None of the values below was calculated or measured; each is a machine-learned estimate of what the named method would yield. Some random noise has been added.

The estimated r2SCAN prediction for the segregation energy of the Mo2C/SiGe(001) heterointerface hosting an extra Cl atom between lattice sites (remark: an idealized interface) is -2.71 eV.
Within estimated r2SCAN, the segregation energy (final minus initial energy as the dopant leaves the semiconductor interior for the best interface site) for substitutional Mg sitting between the NiAl film and the Si(110) surface (remark: an idealized interface) comes to -3.01 eV.
The short answer is that the estimated r2SCAN segregation energy for Zn substituting for Si at the interface between PtSi and SiGe(110) (remark: an idealized interface) is about -0.63 eV.
The solute segregation energy (energy with the dopant at its preferred interface site less that with it in the semiconductor) that estimated r2SCAN assigns to B at an interstitial site at the boundary between Si(001) and a film of Zr2Cu (remark: an idealized interface) is about -4.78 eV.
In estimated r2SCAN, the best-site segregation energy associated with interstitial S placed at the LaIr2 (relaxed from COD 2310884)-on-Si(110) interface (remark: an idealized interface) is -3.3 eV.
What does estimated r2SCAN give for the segregation energy (energy change on moving the dopant from inside the semiconductor to its most stable interface site) of a single C interstitial sitting between the W film and the Si(111) surface (remark: an idealized interface)? about -2.3 eV.
For the segregation energy of a single In atom replacing Si at the interface of Si(001) with an overlayer of amorphous Hf0.6Mg0.4O1.6 (remark: an idealized interface; a learned potential made the glass), estimated r2SCAN yields about 0.08 eV.
